At the ML-r2SCAN+rVV10 with HSE06 band edges level, the cubic ZnS(110)/ScNiSb(110) heterointerface, lattice match 2 shows a conduction band offset of ZnS with respect to ScNiSb of 0.88 eV.